# Neural-network predictions for real and hypothetical materials

We ran ML-r2SCAN on monoclinic PaLiK2Te4 (P2/m) and found that its r2SCAN band gap without spin-orbit coupling is 0.97 eV. When Be3Mn4Si3O12Se (P-43n) is calculated with ML-r²SCAN+U, the separation of the two highest valence bands in the VBM spin channel is 0.000 eV. We ran ML-r²SCAN+rVV10 with HSE06 band edges on the FeP2(010) (Pnnm)/AgAuF4(100) (I4/mcm) interface and found that its electron barrier from AgAuF4 into FeP2 is -0.28 eV. When orthorhombic Ag3Re2Cu6TmCa9 (Pnnm) is calculated with ML-r2SCAN, the C66 is 24.8 GPa. When tetragonal Ir2Si3 (P-4c2) is calculated with ML-r2SCAN, the d(log moment)/d(log volume) is 1.63. When orthorhombic GaBiS (Pnma) is calculated with ML-r²SCAN shifted to the HSE06 gap+SOC, the index of refraction along c at a wavelength of 589 nm is 3.65. We ran ML-r²SCAN+rVV10 on a film of Ag(100) (Fm-3m) on GaN(111)A (F-43m) and found that its minimum atom–atom distance between film and substrate is 2.20 Å. We ran ML-r²SCAN+rVV10 on TiSi-ended Ti5Si3(0001) (Mn5Si3 structure) with a Cu3Au(111) overlayer (remark: this method failed a lab check) and found that its angle of contact is 32 degrees. When trigonal Sb2As8Pd3Rh3 (P3m1) is calculated with ML-r2SCAN, the ε2^inter(0.75 eV) is 40.5. We ran ML-r2SCAN on monoclinic CdLa2B10O19 (C2) and found that its heat capacity per unit mass at constant volume and 298 K is 0.547 J/(g K). When orthorhombic Pt5PdRh6 (Immm) is calculated with ML-r2SCAN, the ε2^inter(5 eV) is 4.03. We ran ML-r²SCAN, against HSE06's band edges on the point defect Cl_i in trigonal Mo2LuRbO8 (P-3m1) and found that its ionization energy of the deepest defect level, measured from the nearer band edge is 2.18 eV. When amorphous Ga32Ba9Te59 is calculated with ML-r²SCAN+rVV10 (remark: a learned potential made the glass), the avg. bond length is 2.741 Å. When tetragonal Bi5Ta3 (P4/mmm) is calculated with ML-r2SCAN, the density ρ is 11.8 g/cm^3. We ran ML-r²SCAN+rVV10 and r²SCAN on monoclinic Sr2Ba4Si3Te6S6 (P21) and found that its maximum squared thickness-shear coupling factor is 0.6 %. When rhombohedral ordered Mg0.75Zn0.25O2 (R-3) is calculated with ML-DD-r²SCANH with spin-orbit coupling, the bandgap difference (lowest direct − fundamental, DD-r2SCANH) is 0.061 eV. When tetragonal ZnAg3Ca2Si4 (P-4m2) is calculated with ML-r2SCAN, the luminous transmittance T_lum for a 10 nm thin film is 35.1 %. When orthorhombic CoV2Ba3FrF17 (Imma) is calculated with ML-r²SCAN+U, the splitting between the lowest CB and the next like-spin CB is 0.21 eV. When BaPd(SO4)2 (C2/m) is calculated with ML-HSE06, the predicted minimum direct band gap is 3.54 eV. When trigonal Rb3YB2O6 (P-3m1) is calculated with ML-r2SCAN, the electron mass parallel to the c-axis is 0.52 m_e. We ran ML-r2SCAN on orthorhombic ordered Sr1.5Ca1.5Cu4Au2 (Imm2) and found that its wavelength at the reflectance minimum is 512 nm. When RbCrSnCl6 (P312) is calculated with ML-r²SCAN+U shifted to the HSE06 gap, the optical anisotropy Δn in the long-wavelength limit is 0.072. We ran ML-r²SCAN+rVV10 on Tl2ZrAs2S6 (P-3) and found that its energy difference between the first and second conduction bands is 0.23 eV. When a film of LaTe(100) (Fm-3m) on ErNiSb(110) (F-43m) is calculated with ML-r²SCAN+rVV10, the dipole-induced potential shift at the interface is -0.86 eV.